Approximate values: calculated results with some random noise added.

As for Si migration by the interstitial mechanism in SnO (P4/nmm, tetragonal, charge 0) (remark: In r2SCAN a form with the displaced host atom further from the guest, or the host further rearranged, lies up to 0.2 eV below the lowest compact form; In r2SCAN, at the lowest form, the triplet lies only +0.07 eV from the closed shell before it relaxes, and no path was calculated in it), the migration barrier within the (0 0 1) plane with approximate hybrid DFT (HSE06) comes out at 2.08 eV.
This section concerns Li on Zn's site next to N on O's site in InGaZnO4 (P2/m, an ordered alloy) (remark: the host may rearrange around Li_Zn–N_O(+6); Li_Zn–N_O(+6) may not be converged; N_O(+5) may not be converged), whose binding energy E<sub>b</sub> (Fermi energy at the valence band edge, > 0 is attractive) in approximate hybrid DFT (HSE06) is 1.03 eV.
Turning to cubic CaF<sub>2</sub>(111) covered by monoclinic CoGe(001) (remark: this method failed a lab check: a barrier's change between two metals on one substrate), the approximate r2SCAN+rVV10 with HSE06 band edges p-type Schottky barrier height amounts to about 6.41 eV.
Approximate DFT (r2SCAN) | interstitial O neighboring Y incorporated on the Al sublattice (O<sub>i</sub>–Y<sub>Al</sub>) in sapphire (aluminum oxide) | metastable ε(0/-1) − E<sub>v</sub> | 3.31 eV
Turning to a missing N atom neighboring Be incorporated on the Al sublattice (VN–BeAl) in w-aluminum nitride, the approximate hybrid DFT (HSE06) binding energy E<sub>b</sub> (neutral defects, > 0 is attractive) amounts to about 4.78 eV.
Approximate DFT (r2SCAN) predicts the ε(-1/-3) − E<sub>v</sub> for Ca on Hf's site next to interstitial F in monoclinic HfO2 (P21/c) (remark: Ca_Hf–F_i(-1) can rearrange into a lower defect; the host may rearrange around Ca_Hf–F_i(-1); Ca_Hf–F_i can rearrange into a lower defect) to be 0.94 eV.
Within the approximate DFT (r2SCAN) approximation, the vacancy formation energy (VFE) for vacancy-mediated Mn diffusion on the Rh sublattice in fcc rhodium metal takes the value 1.81 eV.
Note on Mg incorporated on Ge or Si sites at the boundary between the Ge layer and the underlying Si(110) (0.8×10¹⁴ per cm²): ΔE<sub>seg</sub> (bulk Si → interface) with approximate DFT (r2SCAN) is about -1.10 eV.
